Machine-learning estimates, not calculations

trinickel boride (010) on dimolybdenum nitride (100) / ML-r2SCAN+rVV10 / work of separation (WoS) 4.1 J/m²
indium sulfide (001) on Gd3NbO7(010) / ML-r2SCAN+rVV10 / work of separation (WoS) 0.8 J/m²